compound	space group	case	theory	remark	result
ScRh₃ (100) (Pm3̄m) on a SrHfO₃ (010) (Pnma) substrate	-	-	ML-r2SCAN+rVV10 with HSE06 band edges	this method failed a lab check	electron barrier 2.04 eV
monoclinic Si₂B₂O₇	C2/m, no. 12	sulfur atom occupying an oxygen lattice site	an ML model of the study of a defect (r2SCAN, against HSE06's band edges)	further charges may be stable	defect's formation energy in mid-gap, under the growth that favours it 1.79 eV
Nb12GeSbPt2	F-43m	-	ML-r2SCAN	-	bulk modulus 195 GPa
Zn	Fm-3m	dilute P solute	ML-r2SCAN	-	heat of solution from its element 0.83 eV
orthorhombic CaYNiF₇	Pca2₁, no. 29	at 300 K	ML-r2SCAN+U	-	isotopically pure lattice thermal conductivity 2.03 W/(m K)
In₀.₅Ga₀.₅As₀.₅₆₂₅Sb₀.₄₃₇₅/GaSb heterostructure, strained to Hg₀.₃₁₂₅Mg₀.₆₈₇₅Te (001)	-	-	ML-HSE06 with spin–orbit coupling	this method failed a lab check	electron barrier from the first layer into the second 0.48 eV
(221) cubic ZrNi surface	Pm3̄m, no. 221	-	ML-r2SCAN	-	work function 3.48 eV
a-Ti₀.₆Al₀.₄O₁.₈/AlGaAs₂	-	-	ML-r2SCAN with hybrid band edges	a learned potential made the glass; this method failed a lab check	electron barrier 0.19 eV
MgTa2N4	Fd-3m	-	ML-HSE06	-	electronic permittivity 8.02
MnCu6Au2	C2/m	(31-1) surface	ML-r2SCAN+rVV10	-	work function 4.77 eV
(010) orthorhombic MgInON surface	Pca2₁, no. 29	-	ML-r2SCAN+rVV10	-	ionization energy 5.26 eV
LaY15Sc6Nb	P4/mmm	-	ML-PBEsol	-	shear modulus 23.5 GPa